These notes report only estimates from a machine-learned model of what the named methods would give, not calculations or measurements. Some random noise has been added.

The ML-estimated HSE functional places the full dissociation energy (cost of separating the cluster into a vacancy and individual dopants, all neutral) for a single Be2N2V defect in Si at about 7.8 eV.
For reference, the ML-estimated HSE binding energy (positive if they attract) (between neutral defects) for substitutional Sr on the Si site adjacent to substitutional Co on the Si site in zinc-blende Si0.5Ge0.5 (modeled as an ordered alloy) is 1.03 eV.
Next is Zr on Sc's site next to interstitial vanadium in cubic Sc2O3 (Ia-3), where ML-estimated HSE puts the pairing energy (neutral defects, positive = bound) at about 0.45 eV.
In the case of a pair made of S-site Br and Co in an interstitial position (Br_S–Co_i) in molybdenite (molybdenum(IV) sulfide) (P63/mmc, #194), the association energy for neutral defects (energy cost of separating the pair) from ML-estimated HSE is 0.1 eV.
For Cr on Ge's site next to interstitial vanadium in diamond-cubic Ge (Fd-3m), the ML-estimated HSE binding energy (isolated defects minus complex) for neutral pair from neutral constituents is 2.87 eV.
Note on the Nb2Se/Si (001) heterointerface hosting a single O interstitial (remark: an idealized interface): bulk-to-interface transfer energy (dopant energy at the best interface site minus that in the semiconductor) with ML-estimated r²SCAN is -1.3 eV.
ML-estimated HSE predicts the binding energy (positive if they attract) (between neutral defects) for the (Sc_Ge–Ba_Ge) defect complex in α-quartz GeO2 to be 1.12 eV.
We report the ML-estimated r²SCAN+rVV10 relaxed separation work for Pt (111) on B-ended ReB2 (0001) with Cl at an areal density of 11.8 nm^-2 trapped beneath the film (remark: this method has passed no lab check, and failed one on pairs that react) as about 1.9 J m⁻².
Here the trapping energy (energy released when the neutral cluster binds one more neutral interstitial) for one Hf atom in an interstitial position bound to a vacancy with four Mg on neighbouring lattice sites in diamond cubic Si is given by ML-estimated HSE as about 2.4 eV.
The ML-estimated r²SCAN value of the segregation energy (final minus initial energy as the dopant leaves the semiconductor interior for the best interface site) for the W (bcc)/Si (001) interface with C at a site normally held by Si (remark: an idealized interface) is -0.1 eV.
